Surrogate-model predictions

{"compound": "Pm-3m SrMg(111) on Fd-3m Si(111)", "method": "ML-estimated r²SCAN+rVV10", "remark": "this method failed a lab check: work of separation", "work of separation [J/m²]": 2.47}
{"compound": "P4/mmm TiAl(101) on R-3m RbHoSe2(10-14)", "method": "ML-estimated r²SCAN+rVV10", "remark": "this method failed a lab check: work of separation", "work of separation [J/m²]": 1.02}
{"compound": "Fm3̄m Ag(110)/I4/mcm Fe₂B(101) stack", "method": "ML-estimated r²SCAN+rVV10", "work of separation [J/m²]": 2.34}
{"compound": "Fm3̄m NiSi₂(111)/Fm3̄m Pt(100) stack", "method": "ML-estimated r²SCAN+rVV10", "work of separation [J/m²]": 4.45}
{"compound": "Cmcm La₃TaO₇(110)/Pmn2₁ Ag₃AsS₄(010) stack", "method": "ML-estimated r²SCAN+rVV10", "work of separation [J/m²]": 0.76}
{"compound": "R-3m Bi2Te3(0001) on C2/c YNbO4(010)", "method": "ML-estimated r²SCAN+rVV10", "work of separation [J/m²]": 0.27}
{"compound": "Fm3̄m Pt(110)/Fd3̄m MgSc₂S₄(110) stack", "method": "ML-estimated r²SCAN+rVV10", "remark": "this method failed a lab check: work of separation", "work of separation [J/m²]": 2.21}
{"compound": "P4/mmm MnPt(001)/Pm3̄m ScPt₃(100) stack", "method": "ML-estimated r²SCAN+rVV10", "work of separation [J/m²]": 5.35}